According to ML-r2SCAN with HSE06 band edges, Sb on Ge's site in Ge2SiO6 (C2/c) (in the growth that favours it most) (remark: further charges may be stable) has a formation energy with Fermi level in mid gap of 1.30 eV.

According to ML-r2SCAN with HSE06 band edges, interstitial Al in Sr3Y2O6 (I4/mmm) (in the growth that favours it most) (remark: further charges may be stable) has a formation energy with Fermi level in mid gap of -1.17 eV.